TeS2 in Pbca, scandium atom occupying a tellurium lattice site (Sc_Te), optimal growth conditions for forming the defect | ML-r2SCAN+rVV10 with HSE06 band edges (remark: further charges may be stable) | defect formation energy E^f for a mid-gap Fermi level 1.30 eV
Ta0.61Ge0.39O1.914N0.261 glass | an ML model of a learned potential | specific mass 5.66 g/cm³
SrCu(CO3)2(10-14) surface in R-3 | ML-r2SCAN | E_surf 0.42 J/m^2
magnesium niobium nitride Mg2NbN3 in P-1 | ML-HSE06 | high-frequency dielectric constant ε∞ 6.61
MnCoGe in P-3m1, (10-10) surface | ML-r2SCAN | vacuum work function 4.58 eV
LaCr3Si2 in P6/mmm | ML-r2SCAN | modulus of elasticity in shear 65 GPa
AgCrTiSe4 in Imma | ML-r2SCAN | modulus of elasticity in shear 21.7 GPa
RhSiS3(14-50) surface in R-3 | ML-r2SCAN+rVV10 | E_surf 0.60 J/m^2
As27Ge26Sb6Te33Se8 glass | ML-r2SCAN+D3 (remark: a learned potential made the glass) | formation energy per atom 0.06 eV atom⁻¹
Si2RhMoAs2O2 in Cm | ML-HSE06 | predicted band-gap energy 0.05 eV
magnesium zinc sulfide Mg2ZnS3 in Cmc21, (310) facet | ML-r2SCAN+rVV10 | E_surf 0.69 J/m^2
LiAl2PN4 in I-42m | ML-r2SCAN | ion-clamped dielectric constant (r²SCAN) 4.18